Approximate values: calculated results with some random noise added.

Next is diffusion of the Sc<sub>Zr</sub>-Va<sub>Zr</sub> complex in zirconium oxide (ZrO<sub>2</sub>) (P2<sub>1</sub>/c, No. 14, monoclinic, 5- charge state) (remark: The guest and the vacancy have formal charges of one sign, so they may repel, and be kept together only by the definition), where approximate HSE06 puts the migration barrier (along [0 0 1]) at 2.08 eV.
We consider Al on Ge's site next to In on Ge's site in diamond-cubic Ge (Fd-3m), for which the approximate HSE06 binding energy (positive if they attract) (between neutral defects) is about 0.03 eV.
Method: approximate HSE06; property: binding energy (positive if they attract) (between neutral defects); structure: the P<sub>C</sub>–P<sub>Si</sub> center in 4H-silicon carbide; value: about 1.0 eV.
In this work, the migration barrier (in all three dimensions) for Pd<sub>i</sub> diffusion in magnesia (MgO) (Fm-3m, No. 225, rock-salt, neutral charge state) at the approximate r²SCAN level is about 0.6 eV.
Entry for B<sub>i</sub> diffusion in silicon carbide (SiC) (F-43m, No. 216, 3C, 1+ charge state) (remark: The lowest form's or the saddle's largest moves, in the smaller cell and then in HSE06, add up to over 0.8 Å, so HSE06's value is less sure): approximate r²SCAN migration barrier (in all three dimensions) = about 0.48 eV.
Result for Ti migration by the vacancy mechanism in Ru (P63/mmc, hcp, on Ru's site, paired with a vacancy of Ru), approximate r²SCAN level, solute-vacancy binding energy (positive if they attract): about 0.1 eV.
Note that the approximate HSE06 transition level below conduction band (+4/+2) for the C<sub>O</sub>–S<sub>O</sub> center in m-hafnium dioxide (remark: C_O–S_O(+4) may not be converged; a level of C_O–S_O may be missing) is 3.6 eV.
Q: What is the approximate r²SCAN segregation energy per defect for the S-doped Cu Σ17(410) grain boundary (interstitial site 1)? A: -0.6 eV.
Approximate r²SCAN upper bound on the migration barrier (in all three dimensions) for Si<sub>i</sub> diffusion in hafnium dioxide (HfO<sub>2</sub>) (P2<sub>1</sub>/c, No. 14, monoclinic, 4+ charge state): about 3.32 eV.
